Machine-learning estimates, not calculations

ML-r2SCAN gives In on the Ni site paired with a Ni vacancy in NiSi in Pnma (orthorhombic) a hopping barrier for long-range diffusion of 2.62 eV.
estimated HSE06 gives the +2 state of diffusing Ge interstitials in α-Al2O3 a migration barrier of 2.46 eV.
surrogate r2SCAN gives the +4 state of diffusing Sn interstitials in Si3N4 (β-phase) a migration enthalpy of 0.49 eV.
ML-r2SCAN predicts that Ru_i in the +4 charge state in SiC (4H) has a migration barrier of 2.99 eV.
estimated r2SCAN predicts that interstitial Co atoms, q = +1 in ZnSe in F-43m (zinc-blende) has a hopping barrier for long-range diffusion of 0.44 eV.
surrogate HSE06 gives the interstitial Y atom in charge state +3 in silicon a kinetic barrier to long-range diffusion of 1.53 eV.
ML-predicted r2SCAN gives Sn atom at an interstitial site in charge state +2 in bulk 2H-WSe2 an energy barrier for diffusion (excluding formation) of 1.53 eV.
estimated r2SCAN gives interstitially diffusing Fe with charge +3 in LaAlO3 in R-3c (rhombohedral) a migration barrier of 1.9 eV.
ML-predicted r2SCAN predicts that interstitial Pt diffusion in ZrO2 in P42/nmc (tetragonal, charge +1) has an activation energy for migration of 1.75 eV.
estimated r2SCAN gives interstitially diffusing Ni in the +1 charge state in GaSb (zinc-blende) a migration enthalpy of 0.22 eV.
surrogate r2SCAN gives vacancy-assisted Se on N sites (with V_N) in charge state +2 in bulk hexagonal BN a rate-limiting migration barrier of 5.56 eV.
ML-predicted r2SCAN gives the Cl_O–V_O complex [-1] in HfSiO4 (zircon-type) a migration enthalpy of 4.46 eV.